ML-r2SCAN with HSE06 band edges gives P on Si's site in Sr2Si (Pnma) (remark: further charges may be stable) a transition level ε(-1/0) measured from the VBM of 0.99 eV.
ML-r2SCAN0 gives Sr2Si7O16 (P41212) a static relative permittivity of 6.32.